# ML estimates for known or invented materials (not simulated directly)

ML-r2SCAN+rVV10 run on monolayer Sb2Te3 on Pd(110) finished: ideal work of separation (unrelaxed) = 2.59 J/m²
ML-r2SCAN+rVV10 run on monolayer PtTe2 on Hf(0001) finished: ideal work of separation (unrelaxed) = 2.05 J/m²
ML-r2SCAN+rVV10 run on monolayer GaTe on a Ta(110) electrode finished: ideal work of separation (unrelaxed) = 1.58 J/m²
ML-r2SCAN+rVV10 run on monolayer MoSi₂N₄ on a Bi(01-12) electrode finished: ideal work of separation (unrelaxed) = 0.29 J/m²
ML-r2SCAN+rVV10 run on monolayer InSe on Sb(0001) finished: ideal work of separation (unrelaxed) = 0.23 J/m²
ML-r2SCAN+rVV10 run on monolayer PdSe2 on Sn(101) finished: ideal work of separation (unrelaxed) = 0.57 J/m²
ML-r2SCAN+rVV10 run on monolayer PbI₂ on a Ta₂Se electrode finished: ideal work of separation (unrelaxed) = 0.22 J/m²
ML-r2SCAN+rVV10 run on monolayer InSe on a TiSe₂ electrode finished: ideal work of separation (unrelaxed) = 0.24 J/m²
ML-r2SCAN+rVV10 run on monolayer WSSe (Se side down) on a Mo(110) electrode finished: ideal work of separation (unrelaxed) = 1.35 J/m²
ML-r2SCAN+rVV10 run on monolayer GaSe on a Ga(010) electrode finished: ideal work of separation (unrelaxed) = 0.27 J/m²
ML-r2SCAN+rVV10 run on monolayer WSe₂ on a VTe₂ electrode finished: ideal work of separation (unrelaxed) = 0.29 J/m²
ML-r2SCAN+rVV10 run on monolayer PdSe2 on NiAl(110) finished: ideal work of separation (unrelaxed) = 2.63 J/m²
ML-r2SCAN+rVV10 run on monolayer ZrS₂ on a ZrSiTe electrode finished: ideal work of separation (unrelaxed) = 0.26 J/m²
ML-r2SCAN+rVV10 run on monolayer Bi₂Se₃ on a NiAl(110) electrode finished: ideal work of separation (unrelaxed) = 1.56 J/m²
ML-r2SCAN+rVV10 run on monolayer SnS on a Re(0001) electrode finished: ideal work of separation (unrelaxed) = 2.66 J/m²
ML-r2SCAN+rVV10 run on monolayer antimonene on a NiSi₂(110) electrode finished: ideal work of separation (unrelaxed) = 0.64 J/m²
ML-r2SCAN+rVV10 run on monolayer α-In₂Se₃ (octahedral In down) on a TiC(100) electrode finished: ideal work of separation (unrelaxed) = 0.57 J/m²
ML-r2SCAN+rVV10 run on monolayer TiS₃ on an As(0001) electrode finished: ideal work of separation (unrelaxed) = 0.32 J/m²
ML-r2SCAN+rVV10 run on monolayer Sb2Te3 on ZrN(100) finished: ideal work of separation (unrelaxed) = 1.27 J/m²
ML-r2SCAN+rVV10 run on monolayer MoSe2 on Ir(100) finished: ideal work of separation (unrelaxed) = 1.51 J/m²
ML-r2SCAN+rVV10 run on monolayer Bi₂Te₃ on a ZrSiTe electrode finished: ideal work of separation (unrelaxed) = 0.27 J/m²
ML-r2SCAN+rVV10 run on monolayer PtSe₂ on a Pt₃Sn(111) electrode finished: ideal work of separation (unrelaxed) = 1.20 J/m²
ML-r2SCAN+rVV10 run on monolayer GaTe on a Pb(110) electrode finished: ideal work of separation (unrelaxed) = 0.32 J/m²
ML-r2SCAN+rVV10 run on monolayer GaSe on a Ru(10-10) electrode finished: ideal work of separation (unrelaxed) = 1.25 J/m²